Machine-learning estimates, not calculations

Q: What does estimated HSE06 give for the Ga_Al-Ge_Al pair in theta-Al2O3 (remark: shallow levels aren't counted)?
A: The (+1/-1) level measured from the valence band maximum is 5.19 eV.

Q: What does ML-r2SCAN give for Au substituting Si and migrating via a Si vacancy in the -1 charge state in 4H-SiC?
A: The long-range migration barrier is 4.03 eV.

Q: What does estimated HSE06 give for the first-neighbour pair formed by Hf occupying one O site and Nb substituting for Hf in polar orthorhombic HfO2 (remark: shallow levels aren't counted)?
A: The thermodynamic +4/+3 level above the valence band is 2.91 eV.

Task: estimate the estimated HSE06 result for the 1NN complex of an extra Cu atom between lattice sites with a vacancy left by a missing Si atom in silicon.
Answer: neutral complex dissociation energy 2.01 eV

Task: estimate the ML-predicted HSE06 result for the Fe interstitial as a nearest neighbour of a single Ga atom replacing N in wurtzite AlN (remark: shallow levels aren't counted).
Answer: ε(+4/+3) − E_V 0.65 eV

Task: estimate the ML-HSE06 result for Nb on Si's site next to interstitial Si in α-quartz SiO2.
Answer: charge-conserving binding energy for Nb_Si(0) + Si_i(0) → Nb_Si–Si_i(0) 1.96 eV